Task: estimate the ML-r2SCAN+rVV10 with HSE06 band edges result for Bi(0001) on BaF2(111).
Answer: n-type barrier height 3.86 eV

Task: estimate the ML-r2SCAN with HSE06's shift result for amorphous Si61Y39 oxynitride with 32% N (remark: a learned potential made the glass; this method failed a lab check).
Answer: estimated E_g (Tauc) 4.79 eV

Q: What does ML-r2SCAN give for monoclinic La-Au-Zn compound LaAuZn11 (space group C2/m, #12)?
A: The plasma frequency ω_p is 5.23 eV.

Task: estimate the ML-r2SCAN+rVV10 with HSE06 band edges result for Na in an interstitial position (Na_i) in monoclinic SbSe2 (space group C2/m, #12) (Δμ at the growth limit of lowest defect ΔH_f) (remark: further charges may be stable).
Answer: formation energy ΔE_f with the Fermi level at the center of the bandgap 0.88 eV